Estimates, from a fitted model

For each compound: ML-estimated forbidden gap [eV]; ML-estimated thermal conductivity [W/mK]
Cs3Na4Sc3Se8O32: 4.77, 1.43
cubic LiInSi (F$\bar{4}$3m): 0.60, 8.4
K$_{0.6125}$Na$_{0.6375}$Bi$_{7.25}$Pb$_{3.5}$Se$_{15}$: 0.50, 0.61
Dy$_{2}$TeSeO$_{4}$: 2.42, 2.07
In4Se23: 1.54, 0.86
Ga$_{1.65}$Cu$_{0.96}$Te$_{2.04}$: 1.20, 3.47
Dy(GaS$_{2}$)$_{3}$: 2.77, 1.20
Ca$_{0.81}$Fe$_{0.19}$O: 2.85, 4.55